At the ML-HSE06 + spin-orbit coupling level, Si0.5Ge0.5/Si0.71875Ge0.28125 on GaAs(001) (remark: this method failed a lab check) shows a valence band offset (first layer relative to the second layer) of 0.12 eV.

At the ML-r²SCAN+U level, Sr$_7$Cu$_8$VO$_{16}$ [Pm] shows a plasma frequency ω$_p$ of 1.16 eV.

At the ML-r²SCAN level, In18Ga9Pt26Rh13 [R3m] shows a heat of formation of -0.55 eV per atom.

According to ML-r²SCAN, Ba$_2$PtI$_2$ [R$\bar{3}$m] has an estimated bandgap energy of 2.32 eV.